| Compound | Theory | Remark | Young's modulus E [GPa] |
|---|---|---|---|
| amorphous Al46Ni40K14 oxide | ML-r2SCAN+rVV10 | a learned potential made the glass | 87 |
| FeNbMg metallic glass (atomic ratio Fe:Nb:Mg = 63:22:15) | ML-r2SCAN meta-GGA | a learned potential made the glass; the modulus is about 15% above a fully relaxed glass's | 112 |
| amorphous Ga40Zn32S28 oxide | ML-r2SCAN+rVV10 | a learned potential made the glass | 70 |
| amorphous Fe80Y17Si3 | ML-r2SCAN meta-GGA | a learned potential made the glass; the modulus is about 15% above a fully relaxed glass's | 98 |
| a-Al₁₆.₆Hf₁₀.₁Si₉.₄O₆₃.₉ | ML-r2SCAN+rVV10 | a learned potential made the glass | 121 |
| TaNi metallic glass (atomic ratio Ta:Ni = 71:29) | ML-r2SCAN meta-GGA | a learned potential made the glass; the modulus is about 15% above a fully relaxed glass's | 143 |
| amorphous Mo58Ni20Zr12Ca10 oxynitride with 26% N | ML-r2SCAN+rVV10 | a learned potential made the glass | 96 |
| amorphous Al64Si18Hf18 oxide | ML-r2SCAN+rVV10 | a learned potential made the glass | 136 |